Estimates for ideal, clean interfaces

- Ru(10$\bar{1}$0) on an AlO$_{2}$H(100) substrate: ML-predicted r2SCAN+rVV10 (remark: this method failed a lab check: work of separation) work of separation 1.01 J m⁻²